Machine-learning estimates, not calculations

ML-estimated r2SCAN+rVV10 gives TiSi2(001) [Fddd] on a monoclinic BaBiO3(010) substrate (remark: this method failed a lab check: work of separation) an interfacial work of separation of 2.53 J/m².
ML-estimated r2SCAN+rVV10 gives Im-3m Na(100) on C2/m TiO(201) an interfacial work of separation of 1.03 J/m².
ML-estimated r2SCAN+rVV10 gives the interface between Hf(0001) and Al-terminated V2AlC(0001) (211 MAX type) (remark: this method has passed no lab check, and failed one on pairs that react) an interfacial work of separation of 3.57 J/m².
ML-estimated r2SCAN+rVV10 predicts that hexagonal Pd2Si(0001) on a cubic CoSi(111) substrate has an interfacial work of separation of 4.36 J/m².
ML-estimated r2SCAN+rVV10 predicts that trigonal SrSb2O6(10-12) on a tetragonal Cu2WS4(001) substrate has an interfacial work of separation of 0.3 J/m².
ML-estimated r2SCAN+rVV10 gives the interface between Pt3Sn(111) and Li2SiO3(100) (lithium metasilicate type) (remark: this method failed a lab check: a work of adhesion's change between two substrates) an interfacial work of separation of 0.58 J/m².
ML-estimated r2SCAN+rVV10 gives Pm-3m SrTiO3(100) on Pa-3 PtP2(100) an interfacial work of separation of 1.21 J/m².
ML-estimated r2SCAN+rVV10 gives the interface between Nb(110) and Ta2Si(101) (CuAl2 type) (remark: this method has passed no lab check, and failed one on pairs that react) an interfacial work of separation of 4.43 J/m².
ML-estimated r2SCAN+rVV10 predicts that rhombohedral Sb(01-15) on a hexagonal Nb3Te4(10-10) substrate has an interfacial work of separation of 0.76 J/m².
ML-estimated r2SCAN+rVV10 predicts that Ta(110) on Ca-ended CaSnO3(010) (orthorhombic perovskite structure) (remark: this method failed a lab check: a work of adhesion's change between two substrates) has an interfacial work of separation of 1.89 J/m².
ML-estimated r2SCAN+rVV10 predicts that P63/mmc Ru(0001) on P3121 GaPO4(0001) (remark: this method failed a lab check: work of separation) has an interfacial work of separation of 2.22 J/m².
ML-estimated r2SCAN+rVV10 gives I4/mcm Pt3Ge(101) on Pm-3m CuAu3(100) an interfacial work of separation of 3.02 J/m².